Estimates for ideal, clean interfaces

formula, functional, remark, W_sep [J m-2]
Pm-3m NbO(100) on P63/mmc PdTe(10-10), surrogate r2SCAN+rVV10, -, 2.57
Na(110) on Li2O(111), surrogate r2SCAN+rVV10, this method failed a lab check: a work of adhesion's change between two substrates, 0.24
AuI(001) [P42/ncm] with a V(110) [Im-3m] overlayer, surrogate r2SCAN+rVV10, this method failed a lab check: work of separation, 1.9
Rb2PtCl6(111) [Fm-3m] with a Zr3AlN(010) [Cmcm] overlayer, surrogate r2SCAN+rVV10, this method failed a lab check: work of separation, 2.04